# Output of a DFT surrogate for real and hypothetical materials

TiRu/Ge(110) stack
functional: ML-DFT (r2SCAN)
areal energy density of the interface: 1.03 J/m^2

bilayer VOBr2
functional: ML-r²SCAN+rVV10
remark: this method failed a lab check
interfacial work of separation: 0.235 J/m^2